Formula & Theory & Remark & Result \\
\hline
junction between Y$_{x}$Bi$_{1-x}$InO$_{3}$ (x = 0.5) and Ba$_{0.5}$Ca$_{0.5}$Sn$_{0.75}$Ti$_{0.25}$O$_{3}$ grown on PbZr$_{0.75}$Ti$_{0.25}$O$_{3}$(001) & an ML model of a dielectric-dependent hybrid + SOC & this method failed a lab check & ΔE$_{v}$ (Y$_{0.5}$Bi$_{0.5}$InO$_{3}$ relative to Ba$_{0.5}$Ca$_{0.5}$Sn$_{0.75}$Ti$_{0.25}$O$_{3}$) 1.27 eV \\
junction between KTaO$_{3}$ and LaAl$_{x}$In$_{1-x}$O$_{3}$ (x = 0.75) grown on PrGaO$_{3}$(001) & an ML model of a dielectric-dependent hybrid + SOC & this method failed a lab check & ΔE$_{v}$ (KTaO$_{3}$ relative to LaAl$_{0.75}$In$_{0.25}$O$_{3}$) -0.17 eV \\
junction between SrHf$_{x}$Ti$_{1-x}$O$_{3}$ (x = 0.5) and AgTaO$_{3}$ grown on La$_{0.5}$Y$_{0.5}$ScO$_{3}$(001) & an ML model of a dielectric-dependent hybrid + SOC & this method failed a lab check & ΔE$_{v}$ (SrHf$_{0.5}$Ti$_{0.5}$O$_{3}$ relative to AgTaO$_{3}$) -0.74 eV \\
junction between PbTiO$_{3}$ and K$_{x}$Na$_{1-x}$SbO$_{3}$ (x = 0.5) grown on KTa$_{0.25}$Nb$_{0.75}$O$_{3}$(001) & an ML model of a dielectric-dependent hybrid + SOC & this method failed a lab check & ΔE$_{v}$ (PbTiO$_{3}$ relative to K$_{0.5}$Na$_{0.5}$SbO$_{3}$) 1.58 eV \\
β-Al0.5In0.5GaO3/β-Al0.5Ga1.5O3 on β-Ga2O3(−201) & an ML model of a dielectric-dependent hybrid + SOC & this method failed a lab check & ΔE$_{v}$ (β-Al$_{0.5}$In$_{0.5}$GaO$_{3}$ relative to β-Al$_{0.5}$Ga$_{1.5}$O$_{3}$) 0.42 eV \\
junction between BiGaO$_{3}$ and Ba$_{x}$Ca$_{1-x}$GeO$_{3}$ (x = 0.5) grown on SrTiO$_{3}$(001) & an ML model of a dielectric-dependent hybrid + SOC & this method failed a lab check & ΔE$_{v}$ (BiGaO$_{3}$ relative to Ba$_{0.5}$Ca$_{0.5}$GeO$_{3}$) 0.98 eV \\
junction between SrTiO$_{3}$ and Ba$_{x}$Sr$_{1-x}$TiO$_{3}$ (x = 0.5) grown on KTaO$_{3}$(001) & an ML model of a dielectric-dependent hybrid + SOC & this method failed a lab check & ΔE$_{v}$ (SrTiO$_{3}$ relative to Ba$_{0.5}$Sr$_{0.5}$TiO$_{3}$) 0.00 eV \\
β-Al0.75Ga1.25O3/β-AlGaO3 on β-Ga2O3(010) & an ML model of a dielectric-dependent hybrid + SOC & this method failed a lab check & ΔE$_{v}$ (β-Al$_{0.75}$Ga$_{1.25}$O$_{3}$ relative to β-AlGaO$_{3}$) 0.03 eV \\
β-Ga2O3/β-Al1.5In0.5O3 on β-Al1.25Ga0.75O3(010) & an ML model of a dielectric-dependent hybrid + SOC & this method failed a lab check & ΔE$_{v}$ (β-Ga$_{2}$O$_{3}$ relative to β-Al$_{1.5}$In$_{0.5}$O$_{3}$) 0.20 eV \\
junction between Sr$_{x}$Ca$_{1-x}$TiO$_{3}$ (x = 0.5) and BiGa$_{x}$Y$_{1-x}$O$_{3}$ (x = 0.5) grown on PbHf$_{0.75}$Sn$_{0.25}$O$_{3}$(001) & an ML model of a dielectric-dependent hybrid + SOC & this method failed a lab check & ΔE$_{v}$ (Sr$_{0.5}$Ca$_{0.5}$TiO$_{3}$ relative to BiGa$_{0.5}$Y$_{0.5}$O$_{3}$) -0.45 eV \\
junction between β-AlGaO$_{3}$ and β-(Al$_{x}$In$_{1-x}$)$_{2}$O$_{3}$ (x = 0.75) grown on β-Ga$_{2}$O$_{3}$($\bar{2}$01) & an ML model of a dielectric-dependent hybrid + SOC & this method failed a lab check & ΔE$_{v}$ (β-AlGaO$_{3}$ relative to β-Al$_{1.5}$In$_{0.5}$O$_{3}$) -0.14 eV \\
junction between La$_{0.5}$Y$_{0.5}$Al$_{0.25}$Ga$_{0.75}$O$_{3}$ and LaAl$_{x}$Y$_{1-x}$O$_{3}$ (x = 0.75) grown on SrTiO$_{3}$(001) & an ML model of a dielectric-dependent hybrid + SOC & this method failed a lab check & ΔE$_{v}$ (La$_{0.5}$Y$_{0.5}$Al$_{0.25}$Ga$_{0.75}$O$_{3}$ relative to LaAl$_{0.75}$Y$_{0.25}$O$_{3}$) -0.13 eV \\
junction between Ba$_{0.5}$Pb$_{0.5}$Ti$_{0.75}$Ge$_{0.25}$O$_{3}$ and NaSbO$_{3}$ grown on AgSbO$_{3}$(001) & an ML model of a dielectric-dependent hybrid + SOC & this method failed a lab check & ΔE$_{v}$ (Ba$_{0.5}$Pb$_{0.5}$Ti$_{0.75}$Ge$_{0.25}$O$_{3}$ relative to NaSbO$_{3}$) 1.72 eV \\
junction between β-Al$_{1.25}$In$_{0.5}$Ga$_{0.25}$O$_{3}$ and β-Al$_{0.25}$In$_{0.25}$Ga$_{1.5}$O$_{3}$ grown on β-AlIn$_{0.25}$Ga$_{0.75}$O$_{3}$(001) & an ML model of a dielectric-dependent hybrid + SOC & this method failed a lab check & ΔE$_{v}$ (β-Al$_{1.25}$In$_{0.5}$Ga$_{0.25}$O$_{3}$ relative to β-Al$_{0.25}$In$_{0.25}$Ga$_{1.5}$O$_{3}$) -0.13 eV \\
junction between AgSbO$_{3}$ and Y$_{0.5}$Bi$_{0.5}$Al$_{0.25}$Sc$_{0.75}$O$_{3}$ grown on Sr$_{0.5}$Pb$_{0.5}$Zr$_{0.25}$Sn$_{0.75}$O$_{3}$(001) & an ML model of a dielectric-dependent hybrid + SOC & this method failed a lab check & ΔE$_{v}$ (AgSbO$_{3}$ relative to Y$_{0.5}$Bi$_{0.5}$Al$_{0.25}$Sc$_{0.75}$O$_{3}$) -0.22 eV \\
junction between β-Sc$_{2}$S$_{3}$ and β-(Al$_{x}$Ga$_{1-x}$)$_{2}$O$_{3}$ (x = 0.125) grown on β-Ga$_{2}$O$_{3}$(010) & an ML model of a dielectric-dependent hybrid + SOC & this method failed a lab check & ΔE$_{v}$ (β-Sc$_{2}$S$_{3}$ relative to β-Al$_{0.25}$Ga$_{1.75}$O$_{3}$) 0.23 eV \\
junction between LaScO$_{3}$ and SrGeO$_{3}$ grown on KTaO$_{3}$(001) & an ML model of a dielectric-dependent hybrid + SOC & this method failed a lab check & ΔE$_{v}$ (LaScO$_{3}$ relative to SrGeO$_{3}$) -0.09 eV \\
NaNbO3/LaScO3 on CaZrO3(001) & an ML model of a dielectric-dependent hybrid + SOC & this method failed a lab check & ΔE$_{v}$ (NaNbO$_{3}$ relative to LaScO$_{3}$) 0.14 eV \\
Y0.5Bi0.5Al0.5Lu0.5O3/KTaO3 on BiInO3(001) & an ML model of a dielectric-dependent hybrid + SOC & this method failed a lab check & ΔE$_{v}$ (Y$_{0.5}$Bi$_{0.5}$Al$_{0.5}$Lu$_{0.5}$O$_{3}$ relative to KTaO$_{3}$) 0.72 eV \\
junction between β-(In$_{x}$Ga$_{1-x}$)$_{2}$O$_{3}$ (x = 0.125) and β-Al$_{x}$In$_{1-x}$GaO$_{3}$ (x = 0.5) grown on β-Al$_{1.5}$Ga$_{0.5}$O$_{3}$($\bar{2}$01) & an ML model of a dielectric-dependent hybrid + SOC & this method failed a lab check & ΔE$_{v}$ (β-In$_{0.25}$Ga$_{1.75}$O$_{3}$ relative to β-Al$_{0.5}$In$_{0.5}$GaO$_{3}$) -0.29 eV \\
β-Al1.25Ga0.75O3/β-Al0.5Ga1.5O3 on β-Al1.25In0.25Ga0.5O3(001) & an ML model of a dielectric-dependent hybrid + SOC & this method failed a lab check & ΔE$_{v}$ (β-Al$_{1.25}$Ga$_{0.75}$O$_{3}$ relative to β-Al$_{0.5}$Ga$_{1.5}$O$_{3}$) -0.21 eV \\
junction between SrZrO$_{3}$ and Ba$_{0.5}$Sr$_{0.5}$Zr$_{0.25}$Ti$_{0.75}$O$_{3}$ grown on PrScO$_{3}$(001) & an ML model of a dielectric-dependent hybrid + SOC & this method failed a lab check & ΔE$_{v}$ (SrZrO$_{3}$ relative to Ba$_{0.5}$Sr$_{0.5}$Zr$_{0.25}$Ti$_{0.75}$O$_{3}$) -0.68 eV \\
junction between LaAl$_{x}$Sc$_{1-x}$O$_{3}$ (x = 0.5) and Ca$_{x}$Pb$_{1-x}$SnO$_{3}$ (x = 0.5) grown on Ba$_{0.5}$Pb$_{0.5}$Zr$_{0.5}$Ge$_{0.5}$O$_{3}$(001) & an ML model of a dielectric-dependent hybrid + SOC & this method failed a lab check & ΔE$_{v}$ (LaAl$_{0.5}$Sc$_{0.5}$O$_{3}$ relative to Ca$_{0.5}$Pb$_{0.5}$SnO$_{3}$) -0.62 eV \\
BiScO3/SrZr0.25Sn0.75O3 on SrTi0.5Ge0.5O3(001) & an ML model of a dielectric-dependent hybrid + SOC & this method failed a lab check & ΔE$_{v}$ (BiScO$_{3}$ relative to SrZr$_{0.25}$Sn$_{0.75}$O$_{3}$) 1.62 eV \\